According to ML-r2SCAN+U shifted to the HSE06 gap, rhombohedral As2AlCrO6 (R3) has a refractive index nc at 589 nm of 2.00.